Estimates, from a fitted model

# ML-estimated index of refraction; ML-estimated formation enthalpy [eV/atom]; ML-estimated linear thermal expansion coefficient [10⁻⁶/K]
K2NaFeCl6 1.7, -1.8, 28
PbSe3O10 1.9, -0.80, 17
Fe3Ga5O12 2.2, -2.0, 9
ZnAlGeS4(SH) 2.2, -0.79, 9
BaHfGe2O7 1.8, -2.8, 4.0
Na3CuC2ClO6 1.6, -1.7, 21
Sr0.97Ba0.03Al2Ge2O8 1.6, -2.8, 5.3
Ba4TiN4 2.6, -1.1, 13
Hf2Sc2O7 (P-1) 2.1, -3.9, 8
NaNdGe3O8 1.8, -2.4, 8
RbLiS0.9Se0.1O4 1.5, -2.1, 29
Cs2ZnF4 1.5, -2.9, 25
CuNa4Br2S2 1.9, -1.3, 31
Zn2GeH2S5 2.1, -0.64, 9
PbIn6Se10 3.0, -0.61, 13
Na5Mn3Ga3F20 1.4, -3.0, 19
Mg3Sb2Te9As6 4.1, -0.34, 16
Gd2SiF2 3.3, -2.7, 14
H4IN 1.8, -0.44, 29
Rb2Na2Tb4Nb2O13 1.9, -3.1, 12
SnHIO3 2.0, -1.2, 18
Mn2Li8S3As2O12 (P2_13, no. 198) 1.7, -2.0, 15
CsY2SBrO9 1.7, -2.2, 22
KReS4 2.4, -0.67, 30
Ca4ZnB4H6C2O18 1.6, -2.3, 17
Na3FeMg6N6 2.3, -0.67, 14
In1.99Zn0.01O3 2.1, -1.9, 8
Na3P3Ge2O13 1.6, -2.4, 12
Ca3Cr0.08Fe1.92Si3O12 1.9, -3.0, 6.7
BaH2SeO5 1.6, -1.6, 21
KLiVIO6 1.8, -1.8, 26
K2Dy2MnTe4O18 1.9, -1.9, 10